Surrogate-model predictions for known or invented materials (not calculations):

crystal  symmetry  case  functional  result
BaHf₄N₅  R3̄m  -  ML-r²SCAN  longitudinal sound speed 5.83 km/s
Pd(001)/TaN-terminated ε-TaN-type TaN(0001) interface  -  -  ML-r²SCAN+rVV10  spacing 1.94 Å
HfFeRuSi  F-43m  -  ML-r²SCAN  distance to the next conduction band 0.03 eV
Zr₃Ag₈Cu  R3m  -  ML-r²SCAN  interband ε2 (1 eV) 46.6
K₁₄NiCu  Amm2  -  ML-r²SCAN  reflectance (450 nm) 58.5 %
KEuAs  P6̄m2  -  ML-r²SCAN+rVV10 and r²SCAN  largest shear d 9.5 pC/N
PdIn₃Sb₂Te₂  P1̄  -  ML-r²SCAN+rVV10  vibrational free energy (50 K) 18.2 meV/atom
Zr3Co2Au  P4/mmm  -  ML-r²SCAN  reflectance (dip in reflectance) 43.1 %
PrCu2Al2  I4/mmm  -  ML-r²SCAN  sunlight absorbed by an opaque piece 37.4 %
LiMg2IO6  R3  at 300 K  ML-r²SCAN  isochoric heat capacity 2.83 MJ/(m³ K)
C₉H₁₀N₂Po₂  P4̄2m  -  ML-r²SCAN+SOC  r2SCAN gap with the coupling 1.34 eV
Sr₄GeSe₅  I4₁/a  -  ML-r²SCAN+rVV10  hole density of states mass 3.9 m_e